Estimates from a network trained on simulations for materials that may not exist (not calculations)

[ML-r²SCAN] face-centered cubic gold, dilute Tc impurity: enthalpy of solution from the pure element = 1.1 eV